Within ML-r2SCAN, ordered La2Y6Te0.75Se0.25 (Fd-3m) is found to have an average linear thermal expansion coefficient at 300 K of 10.8 10⁻⁶/K.
Mn as a dilute alloying solute in Au (gold) (Fm-3m) was studied in ML-r2SCAN, where its solution energy E_sol (elemental solute reference) equals -0.88 eV.
Zr6OTa5 (R-3m) was studied in ML-r2SCANh, where its estimated E_g equals 0.00 eV.
Within ML-r2SCAN+rVV10, tetragonal Co2B(101) deposited on cubic Cu3NbSe4(100) (remark: this method failed a lab check) is found to have a work of separation per unit area of 1.56 J/m².
amorphous Ge15Si4S81 was studied in ML-r2SCAN+D3 (remark: a learned potential made the glass), where its estimated band gap excluding tail states equals 2.48 eV.
crystalline Mo3Pd on amorphous Al2O3 with 4.5 O/nm² between them was studied in ML-r2SCAN (remark: a learned potential made the glass), where its work of separation W_sep without relaxation equals 1.95 J/m².
cubic CdS(100) on a tetragonal Cu2ZnSnS4(100) substrate was studied in ML-r2SCAN+rVV10 with HSE06 band edges, where its VBO (CdS relative to Cu2ZnSnS4) equals -1.02 eV.
Cerium hopping between interstitial positions in PuCe3O8 (R-3m) (ion charge: 2, path: the easiest) was studied in ML-r2SCAN on a learned potential's paths, where its migration energy barrier equals 1.68 eV.
Within ML-r2SCAN, the (100) surface of Cu2TaAl (C2/m) is found to have a workfunction of 4.58 eV.
Within ML-r2SCAN, Fe9CoB3C (C2) is found to have a ρ(300 K) of 44.3 μΩ-cm.
ZrO2 covered by MnW was studied in ML-r2SCAN (remark: a learned potential made the glass; this method failed a lab check), where its metal gate effective work function equals 4.11 eV.
Within ML-r2SCAN, Pd2YGe (Pnma) is found to have a bulk elastic modulus of 126 GPa.
CuAu(101) in contact with BaWO4(001) was studied in ML-r2SCAN+rVV10 with HSE06 band edges, where its n-type barrier height equals 2.45 eV.
Within ML-r2SCAN, Cs2SiF6 (cesium hexafluorosilicate) (Fm-3m) is found to have an electron effective mass m* of 0.50 m_0.
Within ML-r2SCAN+rVV10, In3TlS5 (C2/m) (remark: without LO-TO splitting) is found to have a highest phonon wavenumber at q = 0 (without LO–TO splitting) of 350 1/cm.
a film of Nb3Pt on Si(001), with segregated Ir was studied in ML-r2SCAN with HSE06 band edges (remark: this method failed a lab check), where its n-type barrier height equals 0.50 eV.